ML estimates for possibly hypothetical materials (not calculations):

* MnGeO4 (P2): ML-r2SCAN shifted to the HSE06 gap limiting efficiency of a 0.5-micrometre-thick solar cell based on the direct absorption spectrum 6.0 %
* lead zirconium oxide PbZrO4 (I4_1/a): ML-r²SCAN predicted band-gap deformation potential dE_g/d ln V -4.43 eV
* glassy SiBaOx (Si:Ba = 85:15): ML-r2SCAN with HSE06's shift (remark: a learned potential made the glass; this method failed a lab check) RI at 633 nm 1.529
* P2_1/m ZrTe3 (10-1)/Fm-3m K2Se (111) interface: ML-r2SCAN+rVV10 with HSE06 band edges (remark: this method failed a lab check) p-type Schottky barrier 0.49 eV
* Li-Lu-Sn compound LiLuSn (P6_3mc): ML-r²SCAN ε_2 at 3 eV excluding the intraband (Drude) term 10.7
* Ca-Ag-V compound Ca5Ag2V2 (Pbam): ML-r²SCAN min. plasma freq. 1.34 eV
* hexagonal GaHoO3 (P6_3cm), Ho(Ga) defect: ML-r2SCAN with HSE06 band edges (remark: further charges may be stable; 4f levels left out) (+/0) charge transition level below the CBM 4.07 eV
* Sr2PdTlO6 (Fm-3m): ML-r²SCAN reflectance at 450 nm 25.4 %
* Sr-Mg-Mn compound SrMg4Mn (Pmma): ML-r²SCAN C11 48 GPa
* Cr4O9Sb2 (C2/c), at 300 K: ML-r2SCAN+U phonon frequency below which 90% of the heat is carried 178 cm^-1
* aluminum rhodium selenide AlRh3Se5 (P2/m): ML-r²SCAN cohesive energy E_c including the spin-orbit interaction 4.17 eV/atom
* Ge2Mg5O16V4 (P-3): ML-r2SCAN+U Debye characteristic temperature from the first moment of the phonon spectrum 778 K
* scandium molybdenum nitride ScMoN3 (R3c): ML-r²SCAN phonon band center 393 cm^-1
* rubidium lead oxide Rb8PbO6 (R-3): ML-r²SCAN birefringence 0.023
* InCo5S8 (F-43m): ML-r²SCAN lowest-energy plasmon 21.5 eV
* Ga4IrMgMnY3 (P-62m): ML-r²SCAN ρλ product along the best axis 22.6 ×10⁻¹⁶ Ω m²
* As2Na5PSn (Pnma): ML-r2SCAN+rVV10 E 42.8 GPa
* K3MnAlCr4O11 (Cm): ML-r2SCAN+U energy of the next same-spin conduction band above the lowest conduction band 0.13 eV
* Tl2O2 (P-62m): ML-r2SCAN with spin–orbit coupling r²SCAN energy gap with spin-orbit interaction 0.89 eV
* VZnGa (P4/nmm): ML-r²SCAN ε_2 at 1 eV excluding the intraband (Drude) term 26.1
* KZrF5 (P-1): ML-r2SCAN with spin–orbit coupling CB spin-splitting coefficient α 0.0000 eV Å
* glassy B0.58Nb0.42Ox: ML-r2SCAN+rVV10 (remark: a learned potential made the glass) mean cation coordination number 4.20
* AgGeInS4 (I-4): ML-r²SCAN vibrational free energy F_vib at T = 200 K 11.0 meV per atom
* P3SeZr4 (R-3m): ML-r²SCAN ε_2 at 1.25 eV excluding the intraband (Drude) term 22.8